A fitted model's guesses (not first-principles results)

Compound  Space group  Case  Functional  VBM depth below vacuum [eV]
(102) MnO surface  #131  -  ML-r2SCAN+rVV10  4.01
(103) RaSr3Hf4N8 surface  #129  -  ML-r2SCAN meta-GGA  2.75
(0001) AgYSe2 surface  #166  -  ML-r2SCAN meta-GGA  4.97
(0001) Y3Ga3PoS12 surface  #148  -  ML-r2SCAN+rVV10  6.56
(111) RbNa2P surface  #225  -  ML-r2SCAN meta-GGA  1.82
(001) GaCuO2 surface  #129  -  ML-r2SCAN meta-GGA  4.75
(111) Fr2RbGaF6 surface  #225  -  ML-r2SCAN meta-GGA  5.88
(11-26) CsMgF3 surface  #194  -  ML-r2SCAN meta-GGA  7.23
(100) TlLa5Se8 surface  #82  -  ML-r2SCAN meta-GGA  4.78
(11-26) Rb2Ba2Ni3H12 surface  #148  -  ML-r2SCAN meta-GGA  3.41
(001) MgSiAsP surface  #9  -  ML-r2SCAN+rVV10  5.25
(10-10) AgAs(SeO4)2 surface  #148  -  ML-r2SCAN+rVV10  7.65
(01-12) K2TlAl3F12 surface  #166  -  ML-r2SCAN meta-GGA  7.19
(2-1-12) SrCoAsO6 surface  #149  -  ML-r2SCAN meta-GGA  6.22
(102) Sc7Bi6O12F15 surface  #137  -  ML-r2SCAN+rVV10  6.17
Tl5ReAs4  Pmmn  (011) surface  ML-r2SCAN meta-GGA  4.06